ML estimates for possibly hypothetical materials (not first-principles results).

Formula; Symmetry; Case; Theory; Remark; Result
CaSc2S4; Fd-3m; S on Ca's site, in the growth that favours it most; ML-r2SCAN+rVV10 with HSE06 band edges; further charges may be stable; E_form (E_F at midgap) 1.32 eV
BeSnP2; I-42d; Li on Sn's site; an ML model of the study of a defect (r2SCAN, against HSE06's band edges); further charges may be stable; defect formation energy E_f (E_F at midgap, most favorable chemical potentials) 2.04 eV
rock-salt cadmium monoxide; -; Li_Cd defect, at the allowed chemical potentials that minimize its formation energy; ML-r2SCAN with HSE06 band edges; further charges may be stable; E_form (E_F at midgap) 1.42 eV
magnesium tin nitride (MgSnN2); I-42d; Ca_i defect, at the allowed chemical potentials that minimize its formation energy; ML-r2SCAN with HSE06 band edges; further charges may be stable; E_form (E_F at midgap) 2.55 eV
BT4 (BaTi4O9); Pmmn; Na_i defect; an ML model of the study of a defect (r2SCAN, against HSE06's band edges); further charges may be stable; defect formation energy E_f (E_F at midgap, most favorable chemical potentials) -0.66 eV
double perovskite calcium magnesium tungstate; -; H_i defect, at the allowed chemical potentials that minimize its formation energy; ML-r2SCAN with HSE06 band edges; further charges may be stable; E_form (E_F at midgap) 0.26 eV
yttrium zirconate pyrochlore; -; Pt_i defect, at the allowed chemical potentials that minimize its formation energy; ML-r2SCAN with HSE06 band edges; further charges may be stable; E_form (E_F at midgap) 3.82 eV
MgSe; F-43m; Li on Mg's site, in the growth that favours it most; ML-r2SCAN with HSE06 band edges; further charges may be stable; E_form (E_F at midgap) 0.30 eV
BaSm2O4; Fd-3m; N_O defect, at the allowed chemical potentials that minimize its formation energy; ML-r2SCAN with HSE06 band edges; further charges may be stable; E_form (E_F at midgap) 1.83 eV
Al3Ge2BSe9; C2/m; V_Se defect, at the allowed chemical potentials that minimize its formation energy; ML-r2SCAN with HSE06 band edges; further charges may be stable; E_form (E_F at midgap) 1.55 eV
Nd3CuSnS7; P63; F_S defect, at the allowed chemical potentials that minimize its formation energy; ML-r2SCAN with HSE06 band edges; further charges may be stable; E_form (E_F at midgap) 1.41 eV
TaMo4ReS12; P-6; U_i defect; an ML model of the study of a defect (r2SCAN+rVV10, against HSE06's band edges); further charges may be stable; defect formation energy E_f (E_F at midgap, most favorable chemical potentials) 3.85 eV